Approximate values from a learned model for real and hypothetical materials

Task: estimate the ML model of a dielectric-dependent hybrid + SOC result for Y0.5Bi0.5InO3/CaZr0.5Ge0.5O3 on CaZr0.75Ti0.25O3(001) (remark: this method failed a lab check).
Answer: valence band offset ΔE$_{v}$ (positive if lower in CaZr$_{0.5}$Ge$_{0.5}$O$_{3}$) 1.40 eV

Q: What does an ML model of a dielectric-dependent hybrid + SOC give for a KNb$_{0.75}$Ta$_{0.25}$O$_{3}$/LaIn$_{0.5}$Ga$_{0.5}$O$_{3}$ heterostructure on SrSnO$_{3}$(001) (remark: this method failed a lab check)?
A: The valence band offset ΔE$_{v}$ (positive if lower in LaGa$_{0.5}$In$_{0.5}$O$_{3}$) is 0.20 eV.

Q: What does an ML model of a dielectric-dependent hybrid + SOC give for Sr0.5Pb0.5Hf0.5Sn0.5O3/KTaO3 on BaZrO3(001) (remark: this method failed a lab check)?
A: The valence band offset ΔE$_{v}$ (positive if lower in KTaO$_{3}$) is 0.32 eV.

Q: What does an ML model of a dielectric-dependent hybrid + SOC give for β-Al1.5Ga0.5O3/β-AlGaO3 on β-Ga2O3(010) (remark: this method failed a lab check)?
A: The valence band offset ΔE$_{v}$ (positive if lower in β-AlGaO$_{3}$) is -0.12 eV.

Q: What does an ML model of a dielectric-dependent hybrid + SOC give for a BaTi$_{0.5}$Hf$_{0.5}$O$_{3}$/Sr$_{0.5}$Ba$_{0.5}$TiO$_{3}$ heterostructure on BaHf$_{0.5}$Ti$_{0.5}$O$_{3}$(001) (remark: this method failed a lab check)?
A: The valence band offset ΔE$_{v}$ (positive if lower in Ba$_{0.5}$Sr$_{0.5}$TiO$_{3}$) is -0.43 eV.

Q: What does an ML model of a dielectric-dependent hybrid + SOC give for a SrTi$_{0.75}$Sn$_{0.25}$O$_{3}$/PbTi$_{0.75}$Hf$_{0.25}$O$_{3}$ heterostructure on SrTiO$_{3}$(001) (remark: this method failed a lab check)?
A: The valence band offset ΔE$_{v}$ (positive if lower in PbHf$_{0.25}$Ti$_{0.75}$O$_{3}$) is -1.16 eV.

Task: estimate the ML model of a dielectric-dependent hybrid + SOC result for a LaIn$_{0.25}$Al$_{0.75}$O$_{3}$/NaSbO$_{3}$ heterostructure on Ba$_{0.5}$Sr$_{0.5}$TiO$_{3}$(001) (remark: this method failed a lab check).
Answer: valence band offset ΔE$_{v}$ (positive if lower in NaSbO$_{3}$) 0.56 eV

Q: What does an ML model of a dielectric-dependent hybrid + SOC give for a NaTaO$_{3}$/Sr$_{0.5}$Ba$_{0.5}$TiO$_{3}$ heterostructure on CaTiO$_{3}$(001) (remark: this method failed a lab check)?
A: The valence band offset ΔE$_{v}$ (positive if lower in Ba$_{0.5}$Sr$_{0.5}$TiO$_{3}$) is -0.78 eV.